| Crystal | Symmetry | Theory | Result |
|---|---|---|---|
| monoclinic NiCaSb2O7 | P21/c | ML-r²SCAN+U | mh* 9.4 m_0 |
| trigonal Sc2AgLiO4 | P-3m1 | ML-r²SCAN+rVV10, without spin-orbit coupling, averaged at 300 K, over all directions | average effective mass of holes 2.31 m_0 |
| monoclinic C11H11F3O4 | C2 | ML-r²SCAN | mh* 10.9 m_0 |
| monoclinic YbKF4 | C2/c | ML-r²SCAN | mh* 24.0 m_0 |
| BaSn2O5 | C2 | ML-r²SCAN | mh* 3.22 m_0 |
| rhombohedral InLaBa3O6 | R-3c | ML-r²SCAN | mh* 3.9 m_0 |
| tetragonal Zn2SnCaF8 | I-4 | ML-r²SCAN | mh* 3.7 m_0 |
| rhombohedral ZrTl3K3S8 | R-3m | ML-r²SCAN | mh* 1.24 m_0 |
| monoclinic C6H12O4·H2O | C2 | ML-r²SCAN+rVV10, averaged at 300 K | average effective mass of holes 7.6 m_0 |
| rhombohedral Tl5Na3F8 | R-3m | ML-r²SCAN | mh* 1.22 m_0 |
| orthorhombic S2Sb2F6 | Cmce | ML-r²SCAN+rVV10 | mh* 1.48 m_0 |
| cubic W2TiO8 | P213 | ML-r²SCAN | mh* 6.2 m_0 |
| rhombohedral W2Tl4ScHo3O14 | R3 | ML-r²SCAN | mh* 1.61 m_0 |
| orthorhombic MnZr7Sr6RaBaO24 | Cmm2 | ML-r²SCAN+U | mh* 2.76 m_0 |
| YbMgH4 | Cmc21 | ML-r²SCAN | mh* 9.1 m_0 |
| monoclinic In2K2TeS3 | C2 | ML-r²SCAN+rVV10 | mh* 1.00 m_0 |
| La2GeBr2 | R-3m | ML-r²SCAN+rVV10 | mh* 1.83 m_0 |
| monoclinic Si3AsH9 | P21/c | ML-r²SCAN+rVV10 | mh* 2.39 m_0 |
| trigonal ReRb3O5 | P-3 | ML-r²SCAN+rVV10 | mh* 20.6 m_0 |
| monoclinic Zr3Te16Os4Ru | P21/c | ML-r²SCAN+rVV10 | mh* 0.75 m_0 |
| monoclinic O30H16N4 | P21 | ML-r²SCAN+rVV10 | mh* 37 m_0 |
| trigonal WAs2Te2 | P3m1 | ML-r²SCAN | mh* 0.84 m_0 |
| monoclinic Sc2SnH24C36O10 | P21/m | ML-r²SCAN+rVV10 | mh* 3.06 m_0 |
| BaTeO3·2H2O | P21/c | ML-r²SCAN+U | mh* 6.4 m_0 |